At the ML-r2SCAN level, Ti8TeH4 [P-4m2] shows a Debye temperature of the mean phonon frequency of 851 K.
At the ML-r2SCAN level, ZrV2B6 [P6/mmm] shows an absorption of a small sphere in water (700 to 1350 nm) of 5.04 μm²/μm³.
At the ML-r²SCAN+rVV10 with HSE06 band edges level, strontium metatantalate (101) with a tantalum(100) overlayer (remark: this method failed a lab check) shows a hole barrier of 4.50 eV.
According to ML-r²SCAN shifted to the HSE06 gap, LaHO [P4/nmm] has a refractive index at 589 nm (across c) of 2.13.
According to ML-r2SCAN, FrMnP<sub>2</sub>WO<sub>10</sub> [C2/m] has a Young's modulus of 78 GPa.
At the ML-r2SCAN level, RaSrNb<sub>4</sub>O<sub>12</sub> [Pbam] (evaluated at temperature T = 300 K) shows a lattice thermal diffusivity of 1.02 mm²/s.
According to ML-r2SCAN, Pt<sub>2</sub>Au<sub>2</sub>In [P4/mnc] has a sunlight absorbed by an opaque piece of 35.9 %.
At the ML-r²SCAN+rVV10 level, C2/c Li3TaO4(001) on Cmcm ZrSi2(001) shows a shortest distance across of 1.84 Å.